Q: What does ML-DFT-r2SCAN give for the Cu_In + In_Cu antisite pair in tetragonal Sc2Mg2Cu2AuIn [P-4m2] (charge: 0)?
A: The energy to exchange two nearby atoms is 0.3 eV.

Q: What does ML-DFT-r2SCAN give for the Rh_Ga + Ga_Rh antisite pair in cubic Rh2Ga11 [I-43m] (charge: 0)?
A: The energy to exchange two nearby atoms is 1.2 eV.

Task: estimate the ML-DFT-r2SCAN result for one rubidium and one potassium atom with their lattice sites swapped in Rb2K2RuO4 [#12] (charge: 0).
Answer: energy to exchange two nearby atoms 0.3 eV

Task: estimate the ML-DFT-r2SCAN result for the Bi_Zr + Zr_Bi antisite pair in tetragonal Zr8SiSnBi2C4 [P4/nmm] (charge: 0).
Answer: energy to exchange two nearby atoms 4.6 eV

Q: What does ML-DFT-r2SCAN give for the In_Pb + Pb_In antisite pair in triclinic MnCd2In4Pb2 [P-1] (charge: 0)?
A: The energy to exchange two nearby atoms is 0.0 eV.

Task: estimate the ML-r2SCAN+rVV10 result for Ga and S on each other's sites in In8Ga6S15 [Iba2] (charge: 0).
Answer: energy to exchange two nearby atoms 2.4 eV

Q: What does ML-DFT-r2SCAN give for the Bi_Y + Y_Bi antisite pair in orthorhombic Y3Bi2Te [Immm] (charge: 0)?
A: The energy to exchange two nearby atoms is 6.5 eV.

Q: What does ML-DFT-r2SCAN give for the Pt_Ge + Ge_Pt antisite pair in monoclinic Y3Ga3Ge5Pt24 [P2_1/m] (charge: 0)?
A: The energy to exchange two nearby atoms is 1.5 eV.

Q: What does ML-DFT-r2SCAN give for the La_O + O_La antisite pair in cubic La2O3 [Ia-3] (charge: 0)?
A: The energy to exchange two nearby atoms is 7.9 eV.

Q: What does ML-r2SCAN+U give for the Cl_O + O_Cl antisite pair in orthorhombic Mn2(NbO4)Cl [Pna2_1] (charge: 0)?
A: The energy to exchange two nearby atoms is 2.2 eV.

Q: What does ML-DFT-r2SCAN give for the S_Se + Se_S antisite pair in orthorhombic Mg5Se4S [Immm] (charge: 0)?
A: The energy to exchange two nearby atoms is -0.1 eV.

Task: estimate the ML-DFT-r2SCAN result for the Na_In + In_Na antisite pair in cubic NaMg6InS8 [Fm-3m] (charge: 0).
Answer: energy to exchange two nearby atoms 0.7 eV

Q: What does ML-DFT-r2SCAN give for Ge and In on each other's sites in InGeSi [P2/m] (charge: 0)?
A: The energy to exchange two nearby atoms is 0.7 eV.

Task: estimate the ML-r2SCAN+rVV10 result for the Ba_Dy + Dy_Ba antisite pair in CaFe2O4-type BaDy2S4 (charge: 0).
Answer: energy to exchange two nearby atoms 2.1 eV

Task: estimate the ML-DFT-r2SCAN result for Ti and La on each other's sites in La2ScTiS6 [P21/c] (charge: 0).
Answer: energy to exchange two nearby atoms 2.4 eV

Q: What does ML-DFT-r2SCAN give for the Ge_In + In_Ge antisite pair in hexagonal SrInGe [P6_3/mmc] (charge: 0)?
A: The energy to exchange two nearby atoms is 0.5 eV.